Rough figures, taken from calculations and perturbed at random

approximate hybrid DFT (HSE06) run on aluminum nitride, hydrogen at an interstitial site complexed with a beryllium atom occupying an aluminum lattice site finished: binding energy of the complex (EF at the CBM, positive means attraction) = -0.21 eV
approximate hybrid DFT (HSE06) run on α-quartz silica, hydrogen at an interstitial site complexed with a tin atom occupying a silicon lattice site finished: binding energy of the complex (EF at the VBM, positive means attraction) = 0.6 eV
approximate hybrid DFT (HSE06) run on 4H-silicon carbide, chlorine atom occupying a carbon lattice site complexed with a carbon antisite on the silicon site (remark: C_Si–Cl_C can rearrange into a lower defect) finished: binding energy of the complex (EF at the VBM, positive means attraction) = 1.83 eV
approximate hybrid DFT (HSE06) run on zinc-blende SiGe, germanium monovacancy complexed with a carbon atom occupying a silicon lattice site, an ordered alloy (remark: C_Si–v_Ge(-2) can rearrange into a lower defect; C_Si(0) can rearrange into a lower defect; v_Ge(-2) can rearrange into a lower defect) finished: binding energy of the complex (C_Si^0 + V_Ge^-2 -> (C_Si-V_Ge)^-2, positive means attraction) = 0.3 eV
approximate hybrid DFT (HSE06) run on HfSiO4 (space group I41/amd), F on O's site next to P on Si's site finished: binding energy of the complex (neutral defects, positive means attraction) = 3.86 eV
approximate hybrid DFT (HSE06) run on wurtzite GaN (space group P63mc), O on N's site next to P on N's site finished: binding energy of the complex (neutral defects, positive means attraction) = -0.26 eV
approximate hybrid DFT (HSE06) run on monoclinic hafnium oxide (space group P2_1/c), oxygen monovacancy complexed with a niobium atom occupying a hafnium lattice site finished: binding energy of the complex (Nb_Hf^-1 + V_O^-2 -> (Nb_Hf-V_O)^-3, positive means attraction) = 0.54 eV
approximate hybrid DFT (HSE06) run on monoclinic ZrO2 (space group P21/c), C on O's site next to Sc on Zr's site (remark: C_O(+6) may not be converged) finished: binding energy of the complex (C_O^+6 + Sc_Zr^-1 -> (C_O-Sc_Zr)^+5, positive means attraction) = 1.84 eV